Surrogate-model predictions

We ran surrogate HSE06 on an As-for-Si substitution neighboring a Pt-for-C substitution (AsSi–PtC) in 4H-silicon carbide (remark: shallow levels aren't counted) and found that its ε(0/-) − Ev is 2.48 eV.